crystal; symmetry; method; highest infrared intensity among the vibrational modes [km/mol]
Na2Ti2V5O14; C2; ML-r2SCAN+U and HSE06; 3642
PbGa2O4; Imma; ML-DFT (r2SCAN); 934
CsK3Mg4F12; Cmcm; ML-r2SCAN+rVV10 and r2SCAN; 666
NiInF6; P-1; ML-r2SCAN+U and HSE06; 576
Al5C3As; P6_3mc; ML-DFT (r2SCAN); 3723
RbScF4; C2/m; ML-DFT (r2SCAN); 531
RaMnO3; P-3m1; ML-r2SCAN+U and HSE06; 2340
La2Y4Te3O18; P212121; ML-DFT (r2SCAN); 1887
LiFe(SO4)Cl; P-1; ML-r2SCAN+U and HSE06; 967
LiScSi4O10; P2/c; ML-DFT (r2SCAN); 1893
Y4MnSe7; Cm; ML-r2SCAN and HSE06; 794
YScVO4; Pnma; ML-DFT (r2SCAN); 990